ML-r²SCAN+rVV10 with HSE06 band edges predicts that monolayer MoSSe (Se side down) on Y(10-10) (remark: this method failed a lab check) has an n-type Schottky barrier height of 0.72 eV.